Q: What does ML-DFT-r2SCAN give for La6Cu8Ni4Ag9Au3 (space group R-3)?
A: The ħω_p is 2.81 eV.

Q: What does ML-DFT-r2SCAN give for ZrPt2Cu2 (space group C2/m)?
A: The estimated E_g is 0.00 eV.

Task: estimate the ML-HSE06 + spin-orbit coupling result for the GaAs/Ge0.6875Si0.3125 heterojunction, pseudomorphic on Si0.5Ge0.5(001) (remark: this method failed a lab check).
Answer: E_v(GaAs) - E_v(Si0.3125Ge0.6875) -0.23 eV

Q: What does ML-r2SCAN+rVV10 give for Sr2InSe4 (space group P2_1/m)?
A: The E_form is -1.56 eV/atom.

Task: estimate the ML-DFT-HSE06 result for Mg on Ga's site in GaAl4P5 (space group Imm2) (remark: further charges may be stable).
Answer: (0/-1) defect level above the top of the valence band 0.10 eV

Q: What does ML-r2SCAN+rVV10 give for R-3m Bi(0001) on P4/nmm BaZrN2(001) (remark: this method failed a lab check)?
A: The work of separation W_sep is 0.50 J m-2.

Task: estimate the ML-DFT-r2SCAN result for YSc3Mg2 (space group P4/mmm).
Answer: shear modulus 27.4 GPa

Task: estimate the ML-r2SCAN with HSE06 band edges result for H-terminated diamond (110) with an YAu overlayer (remark: this method failed a lab check).
Answer: n-type Schottky barrier 4.32 eV

Q: What does ML-DFT-r2SCAN give for Pd3B on SiGe(110)?
A: The interface energy per unit area is -0.31 J m-2.

Q: What does ML-DD-RSH-CAM give for the point defect C_N in Ba3Ca2Si2N6 (space group C2/c) (remark: further charges may be stable)?
A: The (0/-1) defect level above the top of the valence band is 1.63 eV.

Task: estimate the ML-r2SCAN with HSE06 band edges result for diamond (001) with a TiSe overlayer (remark: this method failed a lab check).
Answer: n-type Schottky barrier 3.88 eV

Q: What does ML-r2SCAN+rVV10 give for AsS2 (space group P2_1)?
A: The electron band mass is 0.72 m₀.

Q: What does ML-DD-RSH-CAM give for the point defect V_Ru in Na4RuN3 (space group Cc) (remark: further charges may be stable)?
A: The (+1/0) defect level above the top of the valence band is 1.69 eV.

Q: What does ML-HSE06 + spin-orbit coupling give for the GaSb0.5As0.5/AlSb0.875As0.125 heterojunction, pseudomorphic on In0.75Al0.25As(001) (remark: this method failed a lab check)?
A: The E_v(GaAs0.5Sb0.5) - E_v(AlAs0.125Sb0.875) is 0.21 eV.

Task: estimate the ML-r2SCAN+rVV10 with HSE06 band edges result for Al3Sc (111)/Sr-terminated SrHfO3 (101).
Answer: n-type Schottky barrier 1.65 eV

Q: What does ML-RPBE give for TaRuGe(210) surface (space group Pnma)?
A: The H adsorption energy (RPBE) is -0.64 eV.

Task: estimate the ML-DFT-r2SCAN result for K3La2I9 (space group P-3m1).
Answer: bulk modulus K 9.7 GPa

Q: What does an ML model of the study of adsorption in HSE06+D4 (starting from r2SCAN's structures) give for the (110) surface of Al3Cd3Ga3Te4S8 (space group I-4)?
A: The E_ads(H) from HSE06+D4 is 0.40 eV.

Q: What does ML-r2SCAN on a learned potential's paths give for migration of the Si interstitial in BeSiAs2 (space group P-4m2) (ion charge: 1, path: the easiest)?
A: The migration energy barrier is 0.77 eV.

Q: What does ML-HSE06 + spin-orbit coupling give for the In0.3125Al0.6875As0.3125P0.6875/Al0.875Ga0.125As0.625Sb0.375 heterojunction, pseudomorphic on GaAs(001) (remark: this method failed a lab check)?
A: The E_c(Al0.875Ga0.125As0.625Sb0.375) - E_c(In0.3125Al0.6875As0.3125P0.6875) is 0.04 eV.

Task: estimate the ML-DFT-r2SCAN result for GeAs2 (space group Pbam).
Answer: r2SCAN high-frequency relative permittivity 12.0

Task: estimate the ML-r2SCAN+rVV10 result for the (010) surface of CoSnS (space group Pmn21).
Answer: surface energy per unit area 1.05 J m-2

Task: estimate the ML-r2SCAN+rVV10 result for Sc3AsTe3 (space group Cm) (at 300 kelvin).
Answer: lattice thermal conductivity without isotope scattering 4.1 W m-1 K-1

Task: estimate the ML-DFT-r2SCAN result for DyAuAl (space group Pnma).
Answer: ρ(300 K) 42.9 μΩ cm